compound, space group, case, theory, ionisation energy [eV]
TaPO₅, "P-3m1, no. 164", "(0001) surface plane, from the bulk band edges", ML-DFT (r2SCAN), 9.64
Si₂NI₅, "P2₁/c, no. 14", "(011) surface plane, from the bulk band edges", ML-hybrid DFT (HSE06), 6.67
C20H20N10NiO2S4, P-1, "(112) surface, from the bulk band edges", ML-DFT (r2SCAN), 5.26
TiIn31P32, P-43m, "(100) surface, from the bulk band edges", ML-hybrid DFT (HSE06), 5.01
tellurium disulfide, "R-3m, no. 166", "(0001) surface plane, from the bulk band edges", ML-r2SCAN+rVV10, 6.08
Cs₂HAsO₄·2H₂O, "P2₁/c, no. 14", "(100) surface plane, from the bulk band edges", ML-hybrid DFT (HSE06), 6.86
Ti2GeWN6, R3, "(10-10) surface, from the bulk band edges", ML-DFT (r2SCAN), 5.85
RbAg₂PSe₃S, "Cm, no. 8", "(20-1) surface plane, from the bulk band edges", ML-hybrid DFT (HSE06), 4.41
magnesium bismuth antimonide Mg₆Bi₃Sb, "R-3, no. 148", "(02-21) surface plane, from the bulk band edges", ML-DFT (r2SCAN), 4.48
Mg2ZnTeSe2, Cmc21, "(010) surface, from the bulk band edges", ML-r2SCAN+rVV10, 6.24
CV2O6, P1, "(01-1) surface, from the bulk band edges", ML-r2SCAN+U, 7.42
PtSi₂O₆, "Pmna, no. 53", "(001) surface plane, from the bulk band edges", ML-hybrid DFT (HSE06), 9.04